The (001) surface of In2TlBi2F10 in P4/mbm was studied in ML-DFT-r2SCAN, where its surface energy σ equals 0.17 J m⁻².